{"formula": "glassy Ge19Si14Sb5Se62", "xc": "ML-r2SCAN+D3", "remark": "a learned potential made the glass", "predicted Eg (without band tails) [eV]": 1.84}
{"formula": "glassy Ge51Si17Te22S10", "xc": "ML-HSE06", "remark": "a learned potential made the glass", "predicted Eg (without band tails) [eV]": 1.51}
{"formula": "glassy Ge9As71Te16Se4", "xc": "ML-HSE06", "remark": "a learned potential made the glass", "predicted Eg (without band tails) [eV]": 1.54}
{"formula": "glassy Ge12Sb3Se60O25", "xc": "ML-r2SCAN+D3", "remark": "a learned potential made the glass", "predicted Eg (without band tails) [eV]": 1.87}